Estimates for ideal, clean interfaces

[estimated r²SCAN+rVV10] Al(100)/Ag3Sn(100): ideal work of separation (W_sep) = 1.8 J/m^2
[estimated r²SCAN+rVV10] cubic La(111)/ScPd3(111): ideal work of separation (W_sep) = 3 J/m^2
[estimated r²SCAN+rVV10] RuB2(001)/TaMoN(001): ideal work of separation (W_sep) = 2.3 J/m^2
[estimated r²SCAN+rVV10] NbRu(110)/Rb2CaH4(001) (remark: this method failed a lab check: work of separation): ideal work of separation (W_sep) = 1 J/m^2
[estimated r²SCAN+rVV10] LiCl(100)/RbBr(100): ideal work of separation (W_sep) = 0.3 J/m^2
[estimated r²SCAN+rVV10] Ag(111)/K2PdCl4(001) (remark: this method failed a lab check: work of separation): ideal work of separation (W_sep) = 0.3 J/m^2
[estimated r²SCAN+rVV10] WC(11-20)/TiAl(101): ideal work of separation (W_sep) = 5.4 J/m^2
[estimated r²SCAN+rVV10] Al(100)/Ba3P4(100) (remark: this method failed a lab check: work of separation): ideal work of separation (W_sep) = 1.2 J/m^2
[estimated r²SCAN+rVV10] Ag2F(10-10)/TaO2(100): ideal work of separation (W_sep) = 1.4 J/m^2
[estimated r²SCAN+rVV10] I4/mmm TaNi2(001) on Pm-3n Nb3Sn(110): ideal work of separation (W_sep) = 4.6 J/m^2
[estimated r²SCAN+rVV10] Pnma LaYO3(100) on R-3m RbLuS2(10-14): ideal work of separation (W_sep) = 1 J/m^2
[estimated r²SCAN+rVV10] I-42d CuPN2(100) on C2/c YNbO4(010): ideal work of separation (W_sep) = 0.9 J/m^2
[estimated r²SCAN+rVV10] Ag2F(10-10)/Cu2CdGeSe4(103) (remark: this method failed a lab check: work of separation): ideal work of separation (W_sep) = 0.8 J/m^2
[estimated r²SCAN+rVV10] RbCl(100)/CdZnTe2(100) [zincblende (110)]: ideal work of separation (W_sep) = 0.2 J/m^2
[estimated r²SCAN+rVV10] wurtzite-type ZnO(10−10) with an Al(111) overlayer (remark: this method failed a lab check: a work of adhesion's change between two substrates): separation work = 1.6 J/m^2
[estimated r²SCAN+rVV10] P4/nmm LaCuOS(102) on P4/nmm SnO(001): ideal work of separation (W_sep) = 0.6 J/m^2
[estimated r²SCAN+rVV10] Pm-3m NbIr3(110) on P-3m1 BaMg2P2(0001) (remark: this method failed a lab check: work of separation): ideal work of separation (W_sep) = 3.3 J/m^2
[estimated r²SCAN+rVV10] Fd-3m LaNi2(110) on Pmmn RuB2(100): ideal work of separation (W_sep) = 3.9 J/m^2
[estimated r²SCAN+rVV10] Ta5B6(010)/SiO2(110) [I-42d] (remark: this method failed a lab check: work of separation): ideal work of separation (W_sep) = 2 J/m^2
[estimated r²SCAN+rVV10] HfGe2(010)/Ag2ZnSnS4(103) (remark: this method failed a lab check: work of separation): ideal work of separation (W_sep) = 1.9 J/m^2
[estimated r²SCAN+rVV10] Ti3AlN(110)/MgO(100) (remark: this method failed a lab check: work of separation): ideal work of separation (W_sep) = 2 J/m^2
[estimated r²SCAN+rVV10] Imm2 Cu2SnTe3(101) on R-3m YOF(01-12) (remark: this method failed a lab check: work of separation): ideal work of separation (W_sep) = 0.5 J/m^2
[estimated r²SCAN+rVV10] Ti6O(10-10)/Mo2C(010): ideal work of separation (W_sep) = 6.3 J/m^2
[estimated r²SCAN+rVV10] Ni3Si(100)/V3Sb(100): ideal work of separation (W_sep) = 4.7 J/m^2